Properties predicted by machine learning for possibly hypothetical materials (not first-principles results).

We ran ML-DFT (r2SCAN) on La2CuScSe5 (100) [Cmc2_1, No. 36] (from the bulk band edges) and found that its ionization potential is 4.6 eV. We ran ML-hybrid DFT (HSE06) on aluminum substituting for beryllium (AlBe) in Be5OS4 [I-4m2, No. 119] (remark: further charges may be stable) and found that its transition level above valence band (+1/0) is 3.9 eV. When the InSb/amorphous TixHf1−xO2 (x = 0.7) interface is calculated with ML-r2SCAN with hybrid band edges (remark: a learned potential made the glass; this method failed a lab check), the electron barrier is 2.0 eV. When yttrium substituting for cadmium (YCd) in ordered Cd0.5Zn0.5Te [P-4m2, No. 115] is calculated with ML-hybrid DFT (HSE06) (remark: further charges may be stable), the transition level above valence band (0/-1) is 1.9 eV. We ran ML-r2SCAN with HSE06 band edges on a strontium vacancy (VSr) in ordered Sr1.5Ca1.5Ge2O7 [P-1, No. 2] (at the allowed chemical potentials that minimize its formation energy) (remark: further charges may be stable) and found that its formation energy with Fermi level in mid gap is 2.0 eV. When Ba3PtAl10O20 [C2/m, No. 12] is calculated with ML-DFT (r2SCAN), the estimated band gap is 3.2 eV. We ran ML-DFT (r2SCAN) on CaLaCu2 [Amm2, No. 38] and found that its estimated band gap is 0.0 eV. We ran ML-r2SCAN+rVV10 on amorphous Zr41Hf32Al27 oxynitride with 46% N (remark: a learned potential made the glass) and found that its formation energy is -2.6 eV/atom. We ran ML-r2SCAN+rVV10 on fluorite CaF2 (110)/rhombohedral Ba3As2O8 (01-12) (remark: this method failed a lab check) and found that its work of separation is 0.9 J/m². We ran ML-DFT (PBEsol) on Ce3Ni23Ge6P6 [Fm-3m, No. 225] and found that its shear modulus is 67 GPa. We ran ML-r2SCAN, quasi-harmonic to first order on V6MnIn [Pm-3] and found that its mean linear thermal expansion at 300 K by r2SCAN is 9 10⁻⁶/K. When Cs8TlRa6BiO12 [R3, No. 146] (temperature: 300) is calculated with ML-DFT (r2SCAN), the mean lattice thermal conductivity with one isotope of each element at 300 K by the Boltzmann equation in r2SCAN is 0.6 W/(m K). When Hf5SiN4 [I4/m] is calculated with ML-r2SCAN+rVV10, the estimated band gap is 0.0 eV. When the InxGa1−xAs (x = 0.25)/In0.6875Ga0.3125As0.6875P0.3125 heterojunction, coherently strained to (001)-oriented InP is calculated with ML-HSE06 + SOC (remark: this method failed a lab check), the hole barrier from the first layer into the second is 0.2 eV. We ran an ML model of a dielectric-dependent hybrid + SOC on the PbTixGe1−xO3 (x = 0.25)/CaSnO3 heterojunction, coherently strained to (001)-oriented PbTiO3 (remark: this method failed a lab check) and found that its electron barrier from the first layer into the second is 0.8 eV. When Ba5Zn4BiP5 [P4/n, No. 85] is calculated with ML-G0W0 with spin-orbit coupling, the estimated band gap is 0.8 eV.